Calculated results with some random noise added

formula; space group; system; theory; remark; result
HfZrO4; Pc; nearest-neighbor pair of Y in place of one Hf atom and substitutional C on the O sublattice, an ordered alloy; approximate HSE06; "the host may rearrange around C_O–Y_Hf(+5); C_O–Y_Hf(+5) may not be converged; the host may rearrange around C_O–Y_Hf(+3)"; +5/+3 ionization level above the VBM 2.83 eV
hafnon, HfSiO4; -; F in place of one O atom next to a vacancy on the O site; approximate HSE06; -; depth of the -2/-3 level below the CBM 0.82 eV
wurtzite GaN; -; tin in place of one gallium atom paired with the gallium vacancy; approximate HSE06; -; defect-pair binding energy for Sn_Ga(+1) + v_Ga(0) → Sn_Ga–v_Ga(+1) 0.44 eV
monoclinic ZrO2; -; Al on Zr's site next to Sc on Zr's site; approximate HSE06; the host may rearrange around Al_Zr–Sc_Zr(0); binding energy for Al_Zr(0) + Sc_Zr(0) → Al_Zr–Sc_Zr(0) 1.47 eV
cubic diamond (C); -; Be on the C sublattice directly beside a single Al atom replacing C; approximate HSE06; -; transition level above valence band (+1/0) -0.05 eV
ZrSiO4; I41/amd; interstitial Fe carrying total charge 0, zircon-type, unpaired electrons: 2; approximate r2SCAN; -; energy barrier for diffusion (excluding formation) (along [0 0 1]) 0.47 eV
wurtzite AlN; -; +4 state of interstitially diffusing Zr; approximate HSE06; In r2SCAN a form with the displaced host atom further from the guest, or the host further rearranged, lies up to 0.6 eV below the lowest compact form; migration barrier (within the (0 0 1) plane) 1.44 eV
α-Al2O3; -; Ga in place of one Al atom paired with an O interstitial; approximate HSE06; -; fixed-charge binding energy (q = -2) 0.2 eV
β-Si3N4; -; nearest-neighbor pair of the silicon vacancy and a Hf_Si substitution; approximate HSE06; "the host may rearrange around Hf_Si–v_Si(-2); Hf_Si–v_Si(-4) may not be converged; Hf_Si–v_Si can rearrange into a lower defect"; -2/-4 thermodynamic level below the CBM 3.06 eV
TiO2; P42/mnm; Co in interstitial configuration in the +3 charge state, rutile; approximate HSE06; "1 of the search's elastic bands or relaxations gave no result, which could hide a lower path; The test that the top is a first-order saddle didn't settle; At the highest saddle the closed shell isn't the lowest electronic state; If the spin changes on the way, to 2 unpaired electrons, the barrier in r2SCAN could be as low as 1.09 eV; If the spin changes on the way, to 2 unpaired electrons, the barrier in HSE06 could be as low as 0.88 eV; If the spin changes on the way, to 4 unpaired electrons, the barrier in r2SCAN in the smaller cell could be as low as 1.37 eV"; energy barrier for diffusion (excluding formation) (along [0 0 1]) 1.65 eV
InGaZnO4; P2/m; Li_Zn-V_O complex, an ordered alloy; approximate HSE06; -; E_C − ε(+1/-1) -0.01 eV
polar orthorhombic HfO2; -; nearest-neighbour pair of the N-on-O substitution and Ti substituting for Hf; approximate HSE06; -; pair binding energy (N_O(-1) + Ti_Hf(-2) → N_O–Ti_Hf(-3)) -0.88 eV
silicon; -; Ge on Si's site next to interstitial Si; approximate HSE06; -; transition level above valence band (0/-1) 1.07 eV
2H-WS2; P63/mmc; N on S's site next to N on S's site; approximate HSE06; -; binding energy of the 0 complex 0.32 eV
zinc-blende ZnSe; F-43m; In on Zn's site next to interstitial H; approximate HSE06; -; transition level above valence band (+2/0) 1 eV
La2O3; P-3m1; interstitial Co, q = +1, hexagonal, unpaired electrons: 2; approximate HSE06; -; energy barrier for diffusion (excluding formation) (within the (0 0 1) plane) 1.12 eV